Approximate values: calculated results with some random noise added.

For a system consisting of copper containing dissolved gold at 450 kelvin, the approximate r2SCAN ΔE_seg (deepest site) is about -0.6 eV.
The approximate HSE06 number for the segregation energy E_seg from the Si0.5Ge0.5 interior of H_i at the Si0.5Ge0.5/Ge(001) heterointerface (1.55×10¹⁴ per cm²) (remark: the alloy is an ordered stand-in) is 0.04 eV.
With approximate HSE06, the E_bind (neutral pair from neutral constituents, > 0 is attractive) for a Mg–H defect pair (Mg_Si–H_i) in 4H-silicon carbide (No. 186) is about 3.69 eV.
For reference, the approximate r2SCAN (VASP, relaxed, spin orbit: False) energy change on segregation from the bulk for substitutional In on Ge site 5 of plane 4, with 3 Ge and 1 Si nearest neighbors, in wide sample 6 of an amorphous Ti0.50(Si,Ge)0.50 contact to Si0.5Ge0.5 is about -0.26 eV.
Within the approximate HSE06 approximation, the energy difference (As site in the 3rd atomic plane of In0.5Ga0.5As minus main interface site) for Sb in place of As at the interface of In0.5Al0.5As on In0.5Ga0.5As(001) (1.44×10¹⁴ per cm²) takes the value 0.00 eV.
If approximate r2SCAN+rVV10 is used for cubic lead titanate (100)/cubic germanium telluride (100), the resulting work of separation is 0.6 J m⁻².
The approximate HSE06 (Ansatz, unrelaxed, spin orbit: False) number for the energy change on segregation from the bulk of an amorphous Ti0.50Si0.50 contact on Si (sample 23) with Sn at void site 1 of the film, next to 4 Ti and 5 Si atoms is about 0.64 eV.
System: a Be–F defect pair (Be_Si–F_i) in 4H-silicon carbide (remark: Be_Si–F_i can rearrange into a lower defect); functional: approximate HSE06; E_bind (Be_Si′ + F_i• -> (Be_Si-F_i)×, > 0 is attractive): about 2.7 eV.
Our approximate HSE06 + SOC estimate of the valence-band offset (first layer minus the second layer) for InAsP (31.25% P)/InGaAs (81.25% In) on a (001) InAs0.6875P0.3125 substrate is about -0.06 eV.
Result for a Ca–vacancy defect pair (Ca_Al–V_N) in wurtzite aluminum nitride, approximate r2SCAN level, (1-/2-) defect level above the top of the valence band: 5.0 eV.
The short answer is that the approximate HSE06 E_bind (neutral pair from neutral constituents, > 0 is attractive) for a Sn–H defect pair (Sn_Zn–H_i) in zincite (zinc oxide) is about 1.18 eV.
